Compound  Space group  Case  Method  Energy of formation [eV]
BiSb$_{2}$Te$_{4}$  No. 63  v$_\text{Bi}^{×}$ center, in the bismuth-rich limit  ML-r2SCAN+rVV10  -0.67
Y$_{3}$TeS  No. 11  v$_\text{S}^{×}$ center, in the sulfur-rich limit  ML-r2SCAN  4.89
ordered Mg$_{1.5}$Zn$_{4.5}$Ag  No. 71  v$_\text{Zn}^{×}$ center, in the zinc-rich limit  ML-r2SCAN+rVV10  0.56
Cr$_{3}$PdSb  No. 221  v$_\text{Sb}^{×}$ center, in the antimony-rich limit  ML-r2SCAN  2.14
Ti$_{4}$Co$_{9}$Ge$_{5}$  No. 166  v$_\text{Co}^{×}$ center, in the cobalt-rich limit  ML-r2SCAN  0.22
ScMn$_{6}$Cd$_{6}$  No. 191  v$_\text{Cd}^{×}$ center, in the cadmium-rich limit  ML-r2SCAN  1.14
Sc$_{6}$Ti$_{2}$N$_{7}$  No. 217  v$_\text{N}^{×}$ center, in the nitrogen-rich limit  ML-r2SCAN  4.27
RhZn2VO6  P-1  neutral Rh vacancy, Rh-rich  ML-r2SCAN  3.32
BaIrN  No. 131  v$_\text{N}^{×}$ center, in the nitrogen-rich limit  ML-r2SCAN  3.42
La$_{2}$FeTe$_{4}$  No. 2  v$_\text{Te}^{×}$ center, in the tellurium-rich limit  ML-r2SCAN+rVV10  2.81
Bi$_{3}$V$_{4}$S$_{8}$  No. 8  Va$_\text{V}^{×}$ center, in the vanadium-rich limit  ML-r2SCAN  3.23
ZrIn3  Pm-3m  neutral In vacancy, In-rich  ML-r2SCAN  0.03
Li$_{4}$MgN$_{2}$  No. 166  v$_\text{N}^{×}$ center, in the nitrogen-rich limit  ML-r2SCAN  3.79
Ti$_{2}$NbRe  No. 225  v$_\text{Nb}^{×}$ center, in the niobium-rich limit  ML-r2SCAN  1.50
Cu$_{3}$TeS$_{4}$  No. 31  v$_\text{S}^{×}$ center, in the sulfur-rich limit  ML-r2SCAN  0.49
ordered W$_{0.5}$Mo$_{0.5}$Se$_{2}$  No. 38  v$_\text{Se}^{×}$ center, in the selenium-rich limit  ML-r2SCAN+rVV10  3.04